Values estimated by a neural network for known or invented materials (not calculations)

Formula  Space group  Case  Theory  Isotopically pure κph [W m-1 K-1]
Sr3Hf2MnSn3S12  P-1  at 300 K  ML-r²SCAN+rVV10  0.95